Estimates from a network trained on simulations for materials that may not exist (not calculations):

[ML-r2SCAN with HSE06's shift] amorphous As35Ag5Se60 (remark: a learned potential made the glass; this method failed a lab check): predicted Tauc gap = 1.36 eV